Output of a DFT surrogate for real and hypothetical materials

When V8MoCr2 (C2/m) is calculated with ML-DFT-r2SCAN, the estimated bandgap energy is 0.0 eV.
We ran ML-DFT-r2SCAN on Ti2MnRu3 (P63/mmc) and found that its estimated bandgap energy is 0.0 eV.
When Mg3Cr6N11 (P-3m1) is calculated with ML-TASK, the estimated bandgap energy is 0.0 eV.
When Ba2Sr6Te3Au4Se (I-4m2) is calculated with ML-r2SCAN+rVV10, the estimated bandgap energy is 0.0 eV.
We ran ML-DFT-r2SCAN on Y4MgAlCr2 (R3) and found that its estimated bandgap energy is 0.0 eV.
We ran ML-DFT-r2SCAN on Sr9Nb10Si12Ni8 (C2/m) and found that its estimated bandgap energy is 0.0 eV.
When CoAu2InO6 (Pc) is calculated with ML-r2SCAN+U, the estimated bandgap energy is 1.2 eV.
When Ni2IrO4 (Immm) is calculated with ML-r2SCAN+U, the estimated bandgap energy is 0.0 eV.
When Ba2Li4Hf2MgUN8 (P2/m) is calculated with ML-DFT-r2SCAN, the estimated bandgap energy is 1.1 eV.
We ran ML-r2SCAN+rVV10 on Ba5Pb3 (P63/mcm) and found that its estimated bandgap energy is 0.0 eV.
We ran ML-DFT-r2SCAN on Sc4SnAl (P-6m2) and found that its estimated bandgap energy is 0.0 eV.
We ran ML-DFT-r2SCAN on Zr3Ir2Au3 (P-62m) and found that its estimated bandgap energy is 0.0 eV.